I4/mmm In(101)/Cmmm Nb5B6(010) interface; ML-r²SCAN+rVV10 (remark: this method failed a lab check); work of separation W_sep: 3.19 J m⁻²
R-3m RbLuS2(10-14)/Pm-3m NbO(110) interface; ML-r²SCAN+rVV10 (remark: this method failed a lab check); work of separation W_sep: 1.20 J m⁻²
Fm-3m Co2FeGa(110)/Fm-3m PbTe(110) interface; ML-r²SCAN+rVV10 (remark: this method failed a lab check); work of separation W_sep: 1.58 J m⁻²
P63/mmc Ta2AlC(0001)/Fdd2 Sr3P4(010) interface; ML-r²SCAN+rVV10 (remark: this method failed a lab check); work of separation W_sep: 2.57 J m⁻²
Pm-3m HoTl(100)/R-3c Ga2O3(01-12) interface; ML-r²SCAN+rVV10 (remark: this method failed a lab check); work of separation W_sep: 3.74 J m⁻²
P4/nmm BiOF(001)/Fm-3m ScS(100) interface; ML-r²SCAN+rVV10 (remark: this method failed a lab check); work of separation W_sep: 1.10 J m⁻²
Pnma PdSi(101)/P-4m2 HgCdTe2(001) [zincblende (100)] interface; ML-r²SCAN+rVV10 (remark: this method failed a lab check); work of separation W_sep: 0.92 J m⁻²
R-3m B(10-11) on P42/mnm SnO2(101); ML-r²SCAN+rVV10 (remark: this method failed a lab check); work of separation W_sep: 4.18 J m⁻²
Pm-3m SrMg(110) on P-3m1 CaZn2P2(0001); ML-r²SCAN+rVV10 (remark: this method failed a lab check); work of separation W_sep: 1.38 J m⁻²
R-3m NaHF2(01-12)/Pbca HfO2(001) interface; ML-r²SCAN+rVV10 (remark: this method failed a lab check); work of separation W_sep: 1.02 J m⁻²
P42/mnm RuO2(110) on Pbcn MgTe2O5(010); ML-r²SCAN+rVV10 (remark: this method failed a lab check); work of separation W_sep: 1.13 J m⁻²
Pnma InSbS3(001)/I4/mmm Ca4As2O(101) interface; ML-r²SCAN+rVV10 (remark: this method failed a lab check); work of separation W_sep: 0.81 J m⁻²
Cmcm TlI(010) on P21/c BaO2H2(10-1); ML-r²SCAN+rVV10 (remark: this method failed a lab check); work of separation W_sep: 0.45 J m⁻²
Pnma YCuS2(001)/Immm CsO(011) interface; ML-r²SCAN+rVV10 (remark: this method failed a lab check); work of separation W_sep: 0.26 J m⁻²
R3m NiS(02-21)/Pnma Ca2Si(011) interface; ML-r²SCAN+rVV10 (remark: this method failed a lab check); work of separation W_sep: 2.22 J m⁻²
Fm-3m KI(100)/P2/c InTaO4(010) interface; ML-r²SCAN+rVV10 (remark: this method failed a lab check); work of separation W_sep: 0.51 J m⁻²